Machine-learning estimates, not calculations

* P-3m1 Sm2O2S(0001) on I4/mcm TlInTe2(110): ML-estimated r2SCAN+rVV10 interface separation energy 0.44 J/m²
* Hf3AlN(001)/Pd5B2(100) interface: ML-estimated r2SCAN+rVV10 interface separation energy 3.88 J/m²